Machine-learning estimates, not calculations

According to ML-predicted r2SCAN+rVV10, P4/mmm FePd (001)/P-4m2 CdZnTe2 (001) [zincblende (100)] (remark: this method failed a lab check: work of separation) has a work of separation of 1.8 J/m².
At the ML-predicted r2SCAN+rVV10 level, I-42d ZnSiAs2 (101)/P-4m2 AlInAs2 (001) [zincblende (100)] shows a work of separation of 0.8 J/m².
At the ML-predicted r2SCAN+rVV10 level, I-42d MgGeP2 (100)/Fd-3m ZnGa2O4 (111) shows a work of separation of 2.3 J/m².
At the ML-predicted r2SCAN+rVV10 level, Pm-3m FeNi3(110) on P63/mcm Nb5N6(10-12) shows a work of separation of 3.3 J/m².
According to ML-predicted r2SCAN+rVV10, Pnma PtGe (001)/Pm-3m SrTiO3 (100) (remark: this method failed a lab check: work of separation) has a work of separation of 1.2 J/m².
According to ML-predicted r2SCAN+rVV10, P63/mmc Ti3Al(10-10) on P42/mnm CrO2(100) has a work of separation of 5.3 J/m².
According to ML-predicted r2SCAN+rVV10, Pm-3m LaZn(111) on P63/mmc Ti(10-10) has a work of separation of 2.9 J/m².
According to ML-predicted r2SCAN+rVV10, P63mc CdSe(11-20) on R-3m BaTiF6(10-10) has a work of separation of 0.3 J/m².
At the ML-predicted r2SCAN+rVV10 level, Pnma FeB (001)/P-3m1 Ta2C (10-10) shows a work of separation of 4.6 J/m².
According to ML-predicted r2SCAN+rVV10, R-3c Fe2O3 (10-11)/R-3m BaTiF6 (01-12) has a work of separation of 0.8 J/m².
According to ML-predicted r2SCAN+rVV10, Fd-3m Si (100)/P-3m1 CaZn2P2 (10-11) has a work of separation of 1.2 J/m².
According to ML-predicted r2SCAN+rVV10, P6_3/mmc Ru (0001)/Cmcm HfSi2 (021) has a work of separation of 4.6 J/m².